Estimated by a model fitted to DFT

According to surrogate r²SCAN+rVV10, tetragonal PdHg(110) deposited on monoclinic Pd$_{5}$B$_{2}$(100) has a work of separation of 2.46 J/m².
At the surrogate r²SCAN+rVV10 level, rhombohedral LiPb(10$\bar{1}$1) deposited on L12 ScRh$_{3}$(100) shows a work of separation of 2.73 J/m².
At the surrogate r²SCAN+rVV10 level, cubic zinc diselenide (100) deposited on pyrite-type ruthenium ditelluride (100) shows a work of separation of 1.04 J/m².
According to surrogate r²SCAN+rVV10, orthorhombic yttrium monosilicide (010) deposited on monoclinic alumina(100) (remark: this method failed a lab check: work of separation) has a work of separation of 0.6 J/m².
According to surrogate r²SCAN+rVV10, P-6m2 TaN(10-11) on Fm-3m Ni(100) has a work of separation of 4.58 J/m².
According to surrogate r²SCAN+rVV10, orthorhombic Zr$_{2}$Se(010) deposited on trigonal Ge$_{2}$As$_{2}$Te$_{5}$(0001) (remark: this method failed a lab check: work of separation) has a work of separation of 1.83 J/m².
According to surrogate r²SCAN+rVV10, hexagonal Hf$_{5}$Ge$_{3}$(10$\bar{1}$0) deposited on tetragonal zinc germanium arsenide (110) (remark: this method failed a lab check: work of separation) has a work of separation of 2.57 J/m².
At the surrogate r²SCAN+rVV10 level, trigonal magnesium bromide (0001) deposited on cubic cesium tellurium bromide (111) shows a work of separation of 0.18 J/m².
At the surrogate r²SCAN+rVV10 level, cubic niobium-tin(110) deposited on B2 TiRe(110) shows a work of separation of 5.26 J/m².
At the surrogate r²SCAN+rVV10 level, hcp osmium(0001) deposited on orthorhombic phosphorus(010) (remark: this method failed a lab check: work of separation) shows a work of separation of 2.31 J/m².
At the surrogate r²SCAN+rVV10 level, monoclinic Nb$_{6}$C$_{5}$(110) deposited on cubic MgPd(100) shows a work of separation of 3.1 J/m².
According to surrogate r²SCAN+rVV10, R-3m Ba3Nb2O8(01-12) on Pnnm RuP2(001) has a work of separation of 0.97 J/m².
According to surrogate r²SCAN+rVV10, tetragonal chromium dioxide (100) deposited on cubic MgAu(100) has a work of separation of 2.77 J/m².
According to surrogate r²SCAN+rVV10, Au(111) on C-ended Ti3AlC(001) (antiperovskite structure) (remark: this method has passed no lab check, and failed one on pairs that react) has a work of separation of 2.57 J/m².
At the surrogate r²SCAN+rVV10 level, P63/mmc Ru(0001) on Fm-3m Ag(100) shows a work of separation of 2.95 J/m².
At the surrogate r²SCAN+rVV10 level, cubic barium stannate (100) deposited on rhombohedral KErS$_{2}$(10$\bar{1}$4) shows a work of separation of 1.68 J/m².
According to surrogate r²SCAN+rVV10, monoclinic molybdenum dioxide (010) deposited on hexagonal tungsten disulfide (0001) (remark: this method failed a lab check: work of separation) has a work of separation of 0.25 J/m².
At the surrogate r²SCAN+rVV10 level, trigonal tellurium(10$\bar{1}$0) deposited on cubic cesium bromide (110) shows a work of separation of 0.27 J/m².
At the surrogate r²SCAN+rVV10 level, hexagonal LiPd(10$\bar{1}$0) deposited on rhombohedral magnesium cyanamide (01$\bar{1}$2) (remark: this method failed a lab check: work of separation) shows a work of separation of 0.78 J/m².
At the surrogate r²SCAN+rVV10 level, tetragonal InGaP$_{2}$(100) [zincblende (110)] deposited on spinel zinc thioaluminate (110) shows a work of separation of 0.65 J/m².
According to surrogate r²SCAN+rVV10, B$_{27}$-TiB(001) deposited on fcc palladium(100) has a work of separation of 4.88 J/m².
At the surrogate r²SCAN+rVV10 level, tetragonal tin dioxide (110) deposited on rhombohedral RbHoS$_{2}$(11$\bar{2}$0) shows a work of separation of 0.97 J/m².
At the surrogate r²SCAN+rVV10 level, tetragonal Sr$_{2}$ZnN$_{2}$(001) deposited on cubic potassium selenide (111) shows a work of separation of 0.35 J/m².
According to surrogate r²SCAN+rVV10, R-3c Ga2O3(0001) on Cmcm BaPdS2(110) has a work of separation of 1.06 J/m².